Values estimated by a neural network for materials that may not exist (not calculations)

ML-r²SCAN gives the (010) surface of Ba3DyRuRhO9 (space group Cc) (from the bulk band edges) (remark: 4f levels left out) an ionization potential of 3.87 eV.